NiIr₂Zn (Cm), (001) face; ML-RPBE; adsorption energy of CO by RPBE: -1.27 eV
Ta₂Ni (I4/mcm), (001) face; ML-r²SCAN; adsorption energy of H by r2SCAN: -1.08 eV